Estimates for ideal, clean interfaces

TaSi2(11−21) with a Zr(0001) overlayer
functional: estimated r²SCAN+rVV10
remark: this method has passed no lab check, and failed one on pairs that react
interfacial work of separation: 4.11 J m-2

film of YSe(100) on AgScO2(01-12)
functional: estimated r²SCAN+rVV10
remark: this method failed a lab check: work of separation
interfacial work of separation: 1.36 J m-2

film of ScSe(100) on SnF3(100)
functional: estimated r²SCAN+rVV10
remark: this method failed a lab check: work of separation
interfacial work of separation: 0.9 J m-2

film of InNbO4(110) on Ba4As2O(001)
functional: estimated r²SCAN+rVV10
interfacial work of separation: 1.74 J m-2